Estimates from a network trained on simulations for materials that may not exist (not calculations).

Task: estimate the ML-r2SCAN result for monoclinic Cu3 Ga2 Pd11 Rh1 in No. 12.
Answer: rms band velocity at the Fermi level 3.09 ×10⁵ m/s